| Crystal | Symmetry | Case | Theory | Result |
|---|---|---|---|---|
| Ge3As4 | Fd-3m | (110) surface | ML-r2SCAN | valence band maximum below the vacuum level 4.96 eV |
| LaS on AlAs(001) | - | - | ML-r2SCAN | interfacial energy 0.50 J/m² |
| ScRu2Ge | Fm-3m | - | ML-r2SCAN | shear modulus μ 88 GPa |
| Sr3Pt3Si | Pmmn | - | ML-r2SCAN | ħω_p 2.93 eV |